Estimates from a network trained on simulations for real and hypothetical materials (not first-principles results):

With ML-r2SCAN+rVV10, we obtain for YOCl (Imm2) a heat of formation of -3.45 eV atom⁻¹.
Calculations on Sr5ScY6 (Immm) with ML-DFT-r2SCAN yield a bulk elastic modulus of 24.0 GPa.
Calculations on dilute-limit Sb incorporation in Pt (Im-3m) with ML-DFT-r2SCAN yield an E_sol relative to the pure solute element of -0.55 eV.
With ML-r2SCAN+rVV10 with HSE06 band edges, we obtain for Sb on Te's site in CsNaTe (P4/nmm) (in the growth that favours it most) (remark: further charges may be stable) a defect formation energy E^f for a mid-gap Fermi level of 0.60 eV.
With ML-r2SCAN+rVV10, we obtain for Eu and Ag on each other's sites in EuV3CrAgS10 (Pmmm) (charge: 0) a total energy change on exchanging the positions of two nearby atoms of 1.13 eV.
Calculations on SrNi2Fe(PO4)3 (Imma) with ML-r2SCAN+U (remark: without LO-TO splitting) yield a highest Γ-point phonon frequency of 1161 cm^-1.
With ML-BEEF-vdW, on RPBE's structures, we obtain for the (10-11) face of Sr3Si8H (R-3m) a BEEF-vdW hydrogen adsorption energy E_ads of -0.52 eV.
Calculations on a Nb(100) contact to SnSe2 monolayer with ML-r2SCAN+rVV10 yield an ideal work of separation (unrelaxed) of 7.04 J/m^2.
Calculations on the CuZn(110)–NaCl(110) (rock salt structure) interface with ML-r2SCAN+rVV10 (remark: this method failed a lab check) yield a W_sep of 0.42 J/m^2.
Calculations on InBe2RbF8 (C2/m) with ML-DFT-HSE06 yield an estimated band-gap energy of 7.55 eV.
With ML-DFT-r2SCAN, we obtain for non-crystalline Ir0.71B0.27Mo0.02 (remark: a learned potential made the glass) a mass per unit volume of 15.86 g/cm3.
Calculations on Ac2H2TeSe (P-3m1) with ML-DFT-r2SCAN yield a CBM effective mass of 0.39 m_0.